ML estimates for possibly hypothetical materials (not first-principles results)

[ML-DFT-r2SCAN] NbIrPt2 (space group #123): ε″ (interband, 0.5 eV) = 30.9
[ML-DFT-r2SCAN] Ba2Cu2TeO6Br2 (space group #14): predicted dE_g^dir/d ln V = -0.23 eV
[ML-r2SCAN+rVV10] SrMnSi (space group #129): largest sphere-integrated spin magnetisation = 3.85 Bohr magnetons
[ML-DFT-r2SCAN] Cr8OSe3S4 (space group #166): intensity reflection coefficient at 650 nm = 35.4 %